amorphous Ge51Ta42Y7 oxynitride with 32% N | an ML model of a learned potential | density: 5.75 g/cm³
RbPd₂Sb₂ (C2/m), (001) slab | ML-r2SCAN+rVV10 | γ_surf: 0.40 J/m²
TaSe₂–single-layer BiOI interface | ML-r2SCAN+rVV10 with HSE06 band edges (remark: this method failed a lab check) | Ec − EF at the interface: 0.76 eV
Y₃Ge₅/InGaAs₂(001) | ML-r²SCAN | specific interface energy γi: -0.19 J/m²
Al0.3125Ga0.6875As0.0625P0.9375/Al0.8125Ga0.1875P on AlAs0.3125P0.6875(001) | ML-HSE06 + spin-orbit coupling (remark: this method failed a lab check) | hole barrier from Al₀.₃₁₂₅Ga₀.₆₈₇₅As₀.₀₆₂₅P₀.₉₃₇₅ into Al₀.₈₁₂₅Ga₀.₁₈₇₅P: 0.35 eV
NaBa₃TaO₆ (R3̄c) | ML-r2SCANh (remark: without LO-TO splitting) | highest-frequency Γ mode without LO–TO splitting: 687 cm-1
ZnPd (P4/mmm) | ML-r²SCAN (remark: without LO-TO splitting) | highest-frequency Γ mode without LO–TO splitting: 199 cm-1
YCoP4 (Pmma) | ML-r²SCAN | modulus of rigidity (G): 76 GPa